Estimates, from a fitted model

# ML-estimated Debye characteristic temperature [kelvins]; ML-estimated total thermal conductivity [W/(m K)]; ML-estimated bulk modulus [GPa]
V₆TmB₆ = 770 36.6 230
Eu4AlS8 = 260 1.42 64
Cs2SbAuS4 = 130 0.60 16
CCa₃Li = 310 9.1 29
GaEuSi₃ = 340 10.7 69
Rh₃CdN = 320 16.5 210
PtSrP = 260 10.5 100
Yb₀.₀₆Zr₀.₉₄Co₃B₂ = 660 38.7 250